a-Ga<sub>37</sub>Se<sub>30</sub>S<sub>33</sub> (at.%) by ML-r2SCAN+rVV10 (remark: a learned potential made the glass) -> formation energy -0.59 eV/atom
a-HfO<sub>2</sub>–TiO<sub>2</sub> (97 mol% HfO<sub>2</sub>, 3 mol% TiO<sub>2</sub>) by ML-r2SCAN+rVV10 (remark: a learned potential made the glass) -> formation energy -3.73 eV/atom
a-Sn<sub>25</sub>Sb<sub>6</sub>Se<sub>69</sub> (at.%) by ML-r2SCAN+rVV10 (remark: a learned potential made the glass) -> formation energy -0.22 eV/atom
a-Fe<sub>75</sub>B<sub>15</sub>Te<sub>10</sub> (at.%) by ML-r2SCAN meta-GGA (remark: a learned potential made the glass) -> formation energy 0.08 eV/atom
a-Al<sub>17</sub>Te<sub>11</sub>Se<sub>72</sub> (at.%) by ML-r2SCAN+rVV10 (remark: a learned potential made the glass) -> formation energy -0.26 eV/atom
a-Al<sub>0.5</sub>Y<sub>0.4</sub>Si<sub>0.1</sub>O<sub>0.91</sub>N<sub>0.43</sub> by ML-r2SCAN+rVV10 (remark: a learned potential made the glass) -> formation energy -2.80 eV/atom
amorphous Sb38Ge33B29 oxynitride with 45% N by ML-r2SCAN+rVV10 (remark: a learned potential made the glass) -> formation energy -1.19 eV/atom
a-Si<sub>6</sub>Sb<sub>32</sub>Te<sub>62</sub> (at.%) by ML-r2SCAN+rVV10 (remark: a learned potential made the glass) -> formation energy 0.02 eV/atom
a-Si<sub>0.66</sub>Al<sub>0.27</sub>Ca<sub>0.07</sub>O<sub>1.03</sub>N<sub>0.51</sub> by ML-r2SCAN+rVV10 (remark: a learned potential made the glass) -> formation energy -2.37 eV/atom
a-B<sub>93</sub>C<sub>5</sub>H<sub>2</sub> (mass density 2.430 g cm⁻³) by ML-r2SCAN+rVV10 (remark: a learned potential made the glass) -> formation energy 0.25 eV/atom
a-(TiO<sub>2</sub>)<sub>0.682</sub>(Al<sub>2</sub>O<sub>3</sub>)<sub>0.156</sub>(MgO)<sub>0.162</sub> by ML-r2SCAN+rVV10 (remark: a learned potential made the glass) -> formation energy -3.25 eV/atom
amorphous Ta70Mg30 oxide by ML-r2SCAN+rVV10 (remark: a learned potential made the glass) -> formation energy -3.04 eV/atom
a-(Ta<sub>2</sub>O<sub>5</sub>)<sub>0.598</sub>(Bi<sub>2</sub>O<sub>3</sub>)<sub>0.215</sub>(WO<sub>3</sub>)<sub>0.131</sub>(Al<sub>2</sub>O<sub>3</sub>)<sub>0.056</sub> by ML-r2SCAN+rVV10 (remark: a learned potential made the glass) -> formation energy -2.70 eV/atom
a-Sn<sub>53</sub>Ge<sub>25</sub>Se<sub>22</sub> (at.%) by ML-r2SCAN+rVV10 (remark: a learned potential made the glass) -> formation energy 0.01 eV/atom
a-Si<sub>0.85</sub>Al<sub>0.15</sub>O<sub>0.35</sub>N<sub>1.05</sub> by ML-r2SCAN+rVV10 (remark: a learned potential made the glass) -> formation energy -1.52 eV/atom
a-La<sub>74</sub>Ge<sub>14</sub>S<sub>12</sub> (at.%) by ML-r2SCAN+rVV10 (remark: a learned potential made the glass) -> formation energy -0.69 eV/atom
a-(SrO)<sub>0.726</sub>(P<sub>2</sub>O<sub>5</sub>)<sub>0.274</sub> by ML-r2SCAN+rVV10 (remark: a learned potential made the glass) -> formation energy -3.01 eV/atom
a-Zn<sub>14</sub>Sb<sub>39</sub>Se<sub>47</sub> (at.%) by ML-r2SCAN+rVV10 (remark: a learned potential made the glass) -> formation energy -0.23 eV/atom
a-ZnO–In<sub>2</sub>O<sub>3</sub>–Al<sub>2</sub>O<sub>3</sub> (91.3 mol% ZnO, 5.4 mol% In<sub>2</sub>O<sub>3</sub>, 3.3 mol% Al<sub>2</sub>O<sub>3</sub>) by ML-r2SCAN+rVV10 (remark: a learned potential made the glass) -> formation energy -1.68 eV/atom
a-C<sub>88</sub>H<sub>12</sub> (mass density 2.665 g cm⁻³) by ML-r2SCAN+rVV10 (remark: a learned potential made the glass) -> formation energy 0.52 eV/atom
a-As<sub>23</sub>Sb<sub>52</sub>Se<sub>25</sub> (at.%) by ML-r2SCAN+rVV10 (remark: a learned potential made the glass) -> formation energy 0.02 eV/atom
amorphous Sn63Zr24W13 oxide by ML-r2SCAN+rVV10 (remark: a learned potential made the glass) -> formation energy -2.25 eV/atom
a-SiO<sub>2</sub>–Ta<sub>2</sub>O<sub>5</sub> (90.7 mol% SiO<sub>2</sub>, 9.3 mol% Ta<sub>2</sub>O<sub>5</sub>) by ML-r2SCAN+rVV10 (remark: a learned potential made the glass) -> formation energy -2.98 eV/atom
a-Nb<sub>11</sub>As<sub>17</sub>Te<sub>58</sub>Se<sub>14</sub> (at.%) by ML-r2SCAN+rVV10 (remark: a learned potential made the glass) -> formation energy -0.06 eV/atom